Estimates for ideal, clean interfaces

When the CsCuO(110) [Cmcm]/tungsten disulfide (0001) [P6₃/mmc] interface is calculated with ML-r2SCAN+rVV10, the separation work is 0.25 J/m².
When the Ba₅Ta₄O₁₅(0001) [P3̄m1]/titanium disulfide (0001) [P3̄m1] interface is calculated with ML-r2SCAN+rVV10, the separation work is 0.45 J/m².
When the nickel arsenide (101̄1) [P6₃/mmc]/Fe₃Al₂Si₄(001) [Cmcm] interface is calculated with ML-r2SCAN+rVV10, the separation work is 3.52 J/m².
When I4/mmm ZrAl3(101) on P-3m1 Ti2O(01-11) is calculated with ML-r2SCAN+rVV10, the separation work is 2.64 J/m².